A fitted model's guesses for materials that may not exist (not calculations).

We ran ML-DFT-r2SCAN on orthorhombic SrSc₄O₆ (No. 63) and found that its intensity reflection coefficient at 450 nm is 5.1 %.
We ran ML-DFT-r2SCAN on tetragonal Nd₂Rh₄InGe₃ (No. 115) and found that its intensity reflection coefficient at 450 nm is 47.2 %.
When monoclinic ZrVSe₄ (No. 10) is calculated with ML-r²SCAN+rVV10, the intensity reflection coefficient at 450 nm is 30.1 %.
When rhombohedral SrCu₄P₂ (No. 166) is calculated with ML-DFT-r2SCAN, the intensity reflection coefficient at 450 nm is 40.9 %.
When tetragonal Ca₂Sm₄Sb₃Cl₂ (No. 139) is calculated with ML-r²SCAN+rVV10, the intensity reflection coefficient at 450 nm is 33.0 %.
We ran ML-DFT-r2SCAN on PrLaZn2S2 (P63/mmc) and found that its intensity reflection coefficient at 450 nm is 29.9 %.
We ran ML-DFT-r2SCAN on tetragonal Ca₂Au₃Sb₄ (No. 139) and found that its intensity reflection coefficient at 450 nm is 55.1 %.
We ran ML-DFT-r2SCAN on tetragonal La₂Rh₄PdGa₃ (No. 115) and found that its intensity reflection coefficient at 450 nm is 53.4 %.
When tetragonal BaSn₂Ga₂ (No. 139) is calculated with ML-r²SCAN+rVV10, the intensity reflection coefficient at 450 nm is 61.8 %.
When orthorhombic Pt₃Ni₆Sn₂ (No. 25) is calculated with ML-DFT-r2SCAN, the intensity reflection coefficient at 450 nm is 54.3 %.
When Cr2Te (P-3m1) is calculated with ML-r²SCAN+rVV10, the intensity reflection coefficient at 450 nm is 40.4 %.
We ran ML-DFT-r2SCAN on triclinic Y₇RhZr₈N₁₆ (No. 2) and found that its intensity reflection coefficient at 450 nm is 17.3 %.
When Rh5ZnAu4 (P4/mmm) is calculated with ML-DFT-r2SCAN, the intensity reflection coefficient at 450 nm is 58.7 %.
We ran ML-DFT-r2SCAN on Ca10YZn12Au (P21/c) and found that its intensity reflection coefficient at 450 nm is 55.8 %.
When monoclinic Hf₃Zn₄In₂ (No. 12) is calculated with ML-DFT-r2SCAN, the intensity reflection coefficient at 450 nm is 44.9 %.
We ran ML-DFT-r2SCAN on orthorhombic BaAg₂GaSn (No. 44) and found that its intensity reflection coefficient at 450 nm is 54.5 %.